## orthorhombic intermetallic CoAu6Ga (Cccm, orthorhombic)
ML-DFT-r2SCAN results
shear modulus: 21.2 GPa

## Pd4GeAs (Pnma)
ML-DFT-r2SCAN results
shear modulus: 31.2 GPa

## monoclinic intermetallic LaMg11Pd (C2/m, monoclinic)
ML-DFT-r2SCAN results
shear modulus: 27.0 GPa

## monoclinic InTi5C6 (indium titanium carbide) (C2/m, monoclinic)
ML-r2SCAN+rVV10 results
shear modulus: 158 GPa

## tetragonal intermetallic Ca5PtAu4 (P4/mmm, tetragonal)
ML-DFT-r2SCAN results
shear modulus: 24.4 GPa

## VW2MnB4 (Pmm2)
ML-DFT-r2SCAN results
shear modulus: 217 GPa

## hexagonal C2GeSc3 (P6_3/mmc, hexagonal)
ML-r2SCAN+rVV10 results
shear modulus: 83 GPa

## monoclinic La5N6 (lanthanum nitride) (C2/m, monoclinic)
ML-DFT-r2SCAN results
shear modulus: 44.4 GPa